# Estimates from a network trained on simulations for known or invented materials (not calculations)

a-HfO2-La2O3-CaO (22.6 mol% CaO and 13 mol% La2O3, balance HfO2)
functional: ML-r²SCAN
remark: a learned potential made the glass
static dielectric constant: 19.2

a-Se71S29
functional: ML-r²SCAN
remark: a learned potential made the glass
static dielectric constant: 6.74

amorphous La2O3/Ga2O3-doped HfO2 (8.8 mol% La2O3 and 8.8 mol% Ga2O3)
functional: ML-r²SCAN
remark: a learned potential made the glass
static dielectric constant: 19.0

amorphous MgO/GeO2-doped BaO (12 mol% MgO and 10 mol% GeO2)
functional: ML-r²SCAN
remark: a learned potential made the glass
static dielectric constant: 16.8

amorphous C52H28Si11B9 at 2.623 g/cm³
functional: ML-r²SCAN
remark: a learned potential made the glass
static dielectric constant: 10.2

a-SiO2-TiO2-La2O3-Al2O3 (20.6 mol% TiO2, 8.6 mol% La2O3 and 5.7 mol% Al2O3, balance SiO2)
functional: ML-r²SCAN
remark: a learned potential made the glass
static dielectric constant: 8.8

a-Ta2O5-Y2O3-HfO2 (33 mol% Y2O3 and 26.1 mol% HfO2, balance Ta2O5)
functional: ML-r²SCAN
remark: a learned potential made the glass
static dielectric constant: 19.4

amorphous La69Al16Ge15 oxide
functional: ML-r²SCAN
remark: a learned potential made the glass
static dielectric constant: 20.4

amorphous Se67Hf33 oxide
functional: ML-r²SCAN
remark: a learned potential made the glass
static dielectric constant: 10.3

a-Ga0.76B0.24O0.83N0.45
functional: ML-r²SCAN
remark: a learned potential made the glass
static dielectric constant: 10.6

a-Al0.75Ga0.18La0.07O1.5
functional: ML-r²SCAN
remark: a learned potential made the glass
static dielectric constant: 10.3

a-Se36Ge32Te24Sb8
functional: ML-r²SCAN
remark: a learned potential made the glass
static dielectric constant: 19.5

a-Si0.45Mg0.2Al0.18Y0.17O1.18N0.3
functional: ML-r²SCAN
remark: a learned potential made the glass
static dielectric constant: 9.5

a-In2O3-WO3-MgO (32.5 mol% In2O3 and 23.8 mol% MgO, balance WO3)
functional: ML-r²SCAN
remark: a learned potential made the glass
static dielectric constant: 14.1

silicon boron oxynitride glass (B/(Si+B) = 0.23, N/(N+O) = 0.8)
functional: ML-r²SCAN
remark: a learned potential made the glass
static dielectric constant: 7.20

a-In2O3-Ga2O3-MgO (21.4 mol% MgO and 15.2 mol% Ga2O3, balance In2O3)
functional: ML-r²SCAN
remark: a learned potential made the glass
static dielectric constant: 14.9

a-Hf0.82Ti0.18O2
functional: ML-r²SCAN
remark: a learned potential made the glass
static dielectric constant: 20.7

amorphous Zn75Al20Si5 oxynitride with 32% N
functional: ML-r²SCAN
remark: a learned potential made the glass
static dielectric constant: 11.9

amorphous Si57C35H8 at 2.130 g/cm³
functional: ML-r²SCAN
remark: a learned potential made the glass
static dielectric constant: 12.2

a-Te50Se44Mg6
functional: ML-r²SCAN
remark: a learned potential made the glass
static dielectric constant: 24.9

amorphous Mo37Ag25Al22Hf16 oxide
functional: ML-r²SCAN
remark: a learned potential made the glass
static dielectric constant: 13.5

a-Ga0.79Zn0.11In0.1O1.445
functional: ML-r²SCAN
remark: a learned potential made the glass
static dielectric constant: 11.9

amorphous Cu42Hf30Te28 oxide
functional: ML-r²SCAN
remark: a learned potential made the glass
static dielectric constant: 16.2

a-Si0.87Ta0.13O0.58N0.99
functional: ML-r²SCAN
remark: a learned potential made the glass
static dielectric constant: 8.6